Ca2CdGa2SiP4 (Amm2), P antisite on the Cd site (PCd) by ML-DD-RSH-CAM (remark: further charges may be stable) → (0/+) level relative to the valence band maximum 0.50 eV